CsTh3Tl2Cu3S9 (P-1) was studied in ML-r2SCAN+rVV10, where its hole effective mass along c equals 5.4 m₀.
Sn2Fe3Nb2 (R3m) was studied in ML-r2SCAN meta-GGA, where its hole effective mass along c equals 2.74 m₀.
Mn3RbCs5O8 (P-4m2) was studied in ML-r2SCAN+U, where its hole effective mass along c equals 15.3 m₀.
Within ML-r2SCAN+rVV10, C13H11Cl2N2Sb (P21/m) is found to have a hole effective mass along c of 2.31 m₀.
PdCs2Br2F2 (Fmm2) was studied in ML-r2SCAN+rVV10, where its hole effective mass along c equals 8.4 m₀.
C5H6NaN3O2 (Fdd2) was studied in ML-r2SCAN+rVV10, where its hole effective mass along c equals 6.8 m₀.
Within ML-r2SCAN+rVV10, KFrS (Pnma) is found to have a hole effective mass along c of 2.75 m₀.
Within ML-r2SCAN meta-GGA, KCsSeS4 (C2/c) is found to have a hole effective mass along c of 1.82 m₀.
Within ML-r2SCAN meta-GGA, K4AcLaY2Se8 (Pmmn) is found to have a hole effective mass along c of 5.1 m₀.
Within ML-r2SCAN+U, MnFr3Br7 (P4/mbm) is found to have a hole effective mass along c of 3.3 m₀.
W6GaTl3Al2O24 (P-1) was studied in ML-r2SCAN+U, where its hole effective mass along c equals 5.8 m₀.
HfLa3K3O8 (R-3m) was studied in ML-r2SCAN meta-GGA, where its hole effective mass along c equals 10.3 m₀.
ErCs3As2 (Ibam) was studied in ML-r2SCAN+rVV10, where its hole effective mass along c equals 0.52 m₀.
Sn2GeS3 (Pmn21) was studied in ML-r2SCAN+rVV10, where its hole effective mass along c equals 0.51 m₀.
Within ML-r2SCAN+rVV10, LaTlK2Br6 (R3) is found to have a hole effective mass along c of 3.3 m₀.
Within ML-r2SCAN meta-GGA, HfAl2O5 (Pnnm) is found to have a hole effective mass along c of 2.00 m₀.
K3SnHg2F9 (P-3m1) was studied in ML-r2SCAN meta-GGA, where its hole effective mass along c equals 1.04 m₀.
Within ML-r2SCAN meta-GGA, Bi2SrCa3O9 (P-3m1) is found to have a hole effective mass along c of 4.1 m₀.
Within ML-r2SCAN+U, Mn3SnO8 (P63mc) is found to have a hole effective mass along c of 7.3 m₀.
Within ML-r2SCAN meta-GGA, Zn12As3I4Br2N3 (P-1) is found to have a hole effective mass along c of 1.31 m₀.
BaTeO3 (Pna21) was studied in ML-r2SCAN+rVV10, where its hole effective mass along c equals 1.72 m₀.
TiCs2S3O12 (R-3m) was studied in ML-r2SCAN meta-GGA, where its hole effective mass along c equals 9.9 m₀.
Within ML-r2SCAN+rVV10, Ag3CdAl3K6Sb8 (P-1) is found to have a hole effective mass along c of 0.80 m₀.
Within ML-r2SCAN+rVV10, BiSbO3 (Cmcm) is found to have a hole effective mass along c of 0.99 m₀.